Calculated results with some random noise added

monoclinic HfO2, S on O's site next to Y on Hf's site | approximate HSE06 (remark: a level of S_O–Y_Hf may be missing) | binding energy of the pair in charge state +3 1.41 eV